Machine-learning estimates, not calculations

Y-terminated yttrium diboride (11−21) with a silver(111) overlayer by estimated r2SCAN+rVV10 (remark: this method has passed no lab check, and failed one on pairs that react) => separation work 1.65 J m-2
cubic LaZn(110) on top of cubic polonium(100) by estimated r2SCAN+rVV10 => ideal work of separation (W_sep) 1.6 J m-2
orthorhombic scandium monosilicide (001) on top of trigonal silica(10-10) by estimated r2SCAN+rVV10 (remark: this method failed a lab check: work of separation) => ideal work of separation (W_sep) 2.7 J m-2
tin selenide (100) (Pnma) on top of cubic copper(I) iodide (110) by estimated r2SCAN+rVV10 => ideal work of separation (W_sep) 0.24 J m-2
Ibam SiSe2(110) on Pnma SrHfO3(010) by estimated r2SCAN+rVV10 => ideal work of separation (W_sep) 0.38 J m-2
cubic ScPt3(110) on top of cubic indium monotelluride (110) by estimated r2SCAN+rVV10 => ideal work of separation (W_sep) 2.6 J m-2
hexagonal trititanium aluminide (0001) on top of cubic diiridium phosphide (110) by estimated r2SCAN+rVV10 => ideal work of separation (W_sep) 4.89 J m-2
cubic boron nitride (110) on top of monoclinic copper germanium selenide (010) by estimated r2SCAN+rVV10 => ideal work of separation (W_sep) 0.3 J m-2
hexagonal LaGa2(0001) on top of cubic magnesium sulfide (100) by estimated r2SCAN+rVV10 (remark: this method failed a lab check: work of separation) => ideal work of separation (W_sep) 1.14 J m-2
Fm-3m MgS(100) on C2/m Al2O3(100) by estimated r2SCAN+rVV10 => ideal work of separation (W_sep) 0.35 J m-2
Fd-3m NdPt2(110) on P4/mmm CoPt(100) by estimated r2SCAN+rVV10 => ideal work of separation (W_sep) 4.17 J m-2
P4mm BaTiO3(110) on Pnma CaSnO3(010) by estimated r2SCAN+rVV10 => ideal work of separation (W_sep) 1.5 J m-2
monoclinic indium tantalate (010) on top of tetragonal Ba2ZnN2(110) by estimated r2SCAN+rVV10 => ideal work of separation (W_sep) 1.71 J m-2
orthorhombic CaAg(001) on top of cubic LaPt2(110) by estimated r2SCAN+rVV10 => ideal work of separation (W_sep) 2.23 J m-2
cubic FeNi3(110) on top of orthorhombic disilicon dinitride oxide (110) by estimated r2SCAN+rVV10 (remark: this method failed a lab check: work of separation) => ideal work of separation (W_sep) 2.22 J m-2
orthorhombic iridium monosilicide (011) on top of orthorhombic germanium monosulfide (001) by estimated r2SCAN+rVV10 (remark: this method failed a lab check: work of separation) => ideal work of separation (W_sep) 1.34 J m-2